Estimated by a model fitted to DFT

ZrO2, interstitial Ta atoms, q = +2, tetragonal / ML-predicted r2SCAN / rate-limiting migration barrier: 2 eV